Output of a DFT surrogate for real and hypothetical materials.

Within ML-r²SCAN with HSE06's shift, amorphous Zn46Fe34Ge16In4 oxide (remark: a learned potential made the glass; this method failed a lab check) is found to have a predicted Tauc band gap of 3.3 eV.
Within ML-r²SCAN with HSE06's shift, HfZrOxNy glass (Hf:Zr = 78:22, O:N = 90:10) (remark: a learned potential made the glass; this method failed a lab check) is found to have a predicted Tauc band gap of 4.2 eV.
Ge₃₆S₄₃Se₂₁ glass was studied in ML-r²SCAN with HSE06's shift (remark: a learned potential made the glass; this method failed a lab check), where its predicted Tauc band gap equals 1.8 eV.
amorphous Al oxynitride with 48% N was studied in ML-r²SCAN with HSE06's shift (remark: a learned potential made the glass; this method failed a lab check), where its predicted Tauc band gap equals 4.2 eV.
amorphous Co57Te43 oxide was studied in ML-r²SCAN with HSE06's shift (remark: a learned potential made the glass; this method failed a lab check), where its predicted Tauc band gap equals 3.6 eV.
Within ML-r²SCAN with HSE06's shift, As₅₈Sb₁₂Sn₁₇Te₁₃ glass (remark: a learned potential made the glass; this method failed a lab check) is found to have a predicted Tauc band gap of 0.3 eV.
Within ML-r²SCAN with HSE06's shift, Ti₀.₄₃Bi₀.₃₃Nb₀.₂₄O₁.₉₅₅ glass (remark: a learned potential made the glass; this method failed a lab check) is found to have a predicted Tauc band gap of 3.8 eV.
Within ML-r²SCAN with HSE06's shift, Mg₀.₅₈Hf₀.₂₅Ti₀.₁₇O₁.₄₂ glass (remark: a learned potential made the glass; this method failed a lab check) is found to have a predicted Tauc band gap of 4.5 eV.
amorphous Hf92Lu8 oxynitride with 31% N was studied in ML-r²SCAN with HSE06's shift (remark: a learned potential made the glass; this method failed a lab check), where its predicted Tauc band gap equals 3.6 eV.
Within ML-r²SCAN with HSE06's shift, Ta₀.₆₁Si₀.₃Te₀.₀₉O₂.₃₀₅ glass (remark: a learned potential made the glass; this method failed a lab check) is found to have a predicted Tauc band gap of 4.7 eV.
Within ML-r²SCAN with HSE06's shift, amorphous Sr54Hf46 oxide (remark: a learned potential made the glass; this method failed a lab check) is found to have a predicted Tauc band gap of 5.2 eV.
amorphous B66Ti34 oxide was studied in ML-r²SCAN with HSE06's shift (remark: a learned potential made the glass; this method failed a lab check), where its predicted Tauc band gap equals 4.5 eV.
Within ML-r²SCAN with HSE06's shift, amorphous Ge30Al9Sb61 (remark: a learned potential made the glass; this method failed a lab check) is found to have a predicted Tauc band gap of 0.3 eV.
S₂₀Te₅₁Ti₂₉ glass was studied in ML-r²SCAN with HSE06's shift (remark: a learned potential made the glass; this method failed a lab check), where its predicted Tauc band gap equals 1.2 eV.
amorphous Si72Y15Ca13 oxynitride with 29% N was studied in ML-r²SCAN with HSE06's shift (remark: a learned potential made the glass; this method failed a lab check), where its predicted Tauc band gap equals 5.2 eV.
Sb₃Se₁₀Te₈₇ glass was studied in ML-r²SCAN with HSE06's shift (remark: a learned potential made the glass; this method failed a lab check), where its predicted Tauc band gap equals 0.5 eV.
Within ML-r²SCAN with HSE06's shift, amorphous La73Si22Zr5 oxide (remark: a learned potential made the glass; this method failed a lab check) is found to have a predicted Tauc band gap of 5.4 eV.
LuAlOxNy glass (Lu:Al = 76:24, O:N = 86:14) was studied in ML-r²SCAN with HSE06's shift (remark: a learned potential made the glass; this method failed a lab check), where its predicted Tauc band gap equals 4.1 eV.
As₁₀Ge₅Si₁₅Te₇₀ glass was studied in ML-r²SCAN with HSE06's shift (remark: a learned potential made the glass; this method failed a lab check), where its predicted Tauc band gap equals 0.8 eV.
Ge₉Se₇₁Te₂₀ glass was studied in ML-r²SCAN with HSE06's shift (remark: a learned potential made the glass; this method failed a lab check), where its predicted Tauc band gap equals 1.2 eV.
amorphous Zr63Ta37 oxide was studied in ML-r²SCAN with HSE06's shift (remark: a learned potential made the glass; this method failed a lab check), where its predicted Tauc band gap equals 4.8 eV.
Within ML-r²SCAN with HSE06's shift, amorphous Mg66Ca22Ge12 oxynitride with 42% N (remark: a learned potential made the glass; this method failed a lab check) is found to have a predicted Tauc band gap of 2.9 eV.
amorphous Bi67Ca33 oxide was studied in ML-r²SCAN with HSE06's shift (remark: a learned potential made the glass; this method failed a lab check), where its predicted Tauc band gap equals 3.0 eV.
amorphous Ti29La27Hf27Zr17 oxide was studied in ML-r²SCAN with HSE06's shift (remark: a learned potential made the glass; this method failed a lab check), where its predicted Tauc band gap equals 4.5 eV.
amorphous Ta50La25Y25 oxide was studied in ML-r²SCAN with HSE06's shift (remark: a learned potential made the glass; this method failed a lab check), where its predicted Tauc band gap equals 5.0 eV.
Ti₀.₈P₀.₁₄Ge₀.₀₆O₂.₀₇ glass was studied in ML-r²SCAN with HSE06's shift (remark: a learned potential made the glass; this method failed a lab check), where its predicted Tauc band gap equals 4.1 eV.
Hf₀.₅₁Y₀.₄₉O₁.₇₅₅ glass was studied in ML-r²SCAN with HSE06's shift (remark: a learned potential made the glass; this method failed a lab check), where its predicted Tauc band gap equals 5.5 eV.
Within ML-r²SCAN with HSE06's shift, amorphous W41Pb35Zn17Nb7 oxide (remark: a learned potential made the glass; this method failed a lab check) is found to have a predicted Tauc band gap of 3.9 eV.
Within ML-r²SCAN with HSE06's shift, Zr₀.₇₆Hf₀.₁₆Si₀.₀₈O₂ glass (remark: a learned potential made the glass; this method failed a lab check) is found to have a predicted Tauc band gap of 5.2 eV.
Within ML-r²SCAN with HSE06's shift, Sn₀.₅₃Si₀.₃₉Ta₀.₀₈O₂.₀₄ glass (remark: a learned potential made the glass; this method failed a lab check) is found to have a predicted Tauc band gap of 3.6 eV.
Within ML-r²SCAN with HSE06's shift, amorphous Si63Y30B7 oxynitride with 24% N (remark: a learned potential made the glass; this method failed a lab check) is found to have a predicted Tauc band gap of 5.1 eV.
Within ML-r²SCAN with HSE06's shift, Se₄₀Si₂₇Te₃₃ glass (remark: a learned potential made the glass; this method failed a lab check) is found to have a predicted Tauc band gap of 1.5 eV.